{"formula": "Cmcm TaB(001) on I-42d MgSiAs2(100)", "xc": "ML-r2SCAN+rVV10 with HSE06 band edges", "remark": "this method failed a lab check", "Schottky barrier Φ_n [eV]": 0.91}
{"formula": "Pd (111) [Fm-3m]/CaSc2O4 (001) [Pnma] interface", "xc": "ML-r2SCAN+rVV10 with HSE06 band edges", "remark": "this method failed a lab check", "Schottky barrier Φ_n [eV]": 2.51}
{"formula": "TiTc (100) [Pm-3m]/WSe2 (0001) [P6_3/mmc] interface", "xc": "ML-r2SCAN+rVV10 with HSE06 band edges", "remark": "this method failed a lab check", "Schottky barrier Φ_n [eV]": 0.58}
{"formula": "MnAl (001) [P4/mmm]/Nb2O5 (100) [C2/c] interface", "xc": "ML-r2SCAN+rVV10 with HSE06 band edges", "remark": "this method failed a lab check", "Schottky barrier Φ_n [eV]": 0.29}
{"formula": "Fd-3m YPt2(110) on I-42d CuInSe2(110)", "xc": "ML-r2SCAN+rVV10 with HSE06 band edges", "remark": "this method failed a lab check", "Schottky barrier Φ_n [eV]": -0.08}
{"formula": "HfN (100) [Fm-3m]/CaIn2P2 (10-10) [P6_3/mmc] interface, lattice match 2", "xc": "ML-r2SCAN+rVV10 with HSE06 band edges", "remark": "this method failed a lab check", "Schottky barrier Φ_n [eV]": 1.23}
{"formula": "TaMoN (001) [P4/nmm]/BeO (10-10) [P6_3mc] interface", "xc": "ML-r2SCAN+rVV10 with HSE06 band edges", "remark": "this method failed a lab check", "Schottky barrier Φ_n [eV]": 4.38}
{"formula": "MoSi2 (110) [I4/mmm]/CdSe (110) [F-43m] interface", "xc": "ML-r2SCAN+rVV10 with HSE06 band edges", "remark": "this method failed a lab check", "Schottky barrier Φ_n [eV]": -0.15}